| Compound | Method | Remark | Unrelaxed work of separation [J/m2] |
|---|---|---|---|
| crystalline MoTiC<sub>2</sub>/SiO<sub>2</sub> gate stack | ML-r²SCAN | a learned potential made the glass | 0.59 |
| Ta<sub>3</sub>Rh/HfO<sub>2</sub> gate stack, with 7 interfacial O atoms per nm² | ML-r²SCAN | a learned potential made the glass | 3.16 |
| crystalline Be<sub>3</sub>TcC<sub>4</sub>/HfSiO<sub>4</sub> gate stack | ML-r²SCAN | a learned potential made the glass | 1.74 |
| AlMn on amorphous ZrO2 | ML-r²SCAN | a learned potential made the glass | 2.05 |